Surrogate-model predictions

Compound	Method	Remark	Work of separation W_sep [J/m²]
NdMg2 (111) on NbBO4 (100)	ML-predicted r2SCAN+rVV10	this method failed a lab check: work of separation	2.6
copper dialuminide (110) on lithium oxide (111)	ML-predicted r2SCAN+rVV10	this method failed a lab check: work of separation	0.9
tantalum (110) on AgYTe2 (101)	ML-predicted r2SCAN+rVV10	this method failed a lab check: work of separation	2
beryllium oxide (10-10) on nickel fluoride (110)	ML-predicted r2SCAN+rVV10	-	0.8
BaMg2Bi2 (0001) on Rb2P3 (111)	ML-predicted r2SCAN+rVV10	-	0.5
titanium aluminide (001) on Ti3InN (100)	ML-predicted r2SCAN+rVV10	-	3.8
nickel carbide (11-23) on NbIr (100)	ML-predicted r2SCAN+rVV10	-	4.7
cobalt disulfide (100) on Cu2CdSnTe4 (001)	ML-predicted r2SCAN+rVV10	this method failed a lab check: work of separation	0.5
hafnium dodecaboride (110) on Fe3Al2Si4 (010)	ML-predicted r2SCAN+rVV10	-	4
silver (111) on thallium indium ditelluride (100)	ML-predicted r2SCAN+rVV10	this method failed a lab check: work of separation	0.6
Cmce LaOS(110) on Pnma Mg2SiO4(100)	ML-predicted r2SCAN+rVV10	-	1.4
trichromium silicide (110) on titanium aluminide (101)	ML-predicted r2SCAN+rVV10	-	4.5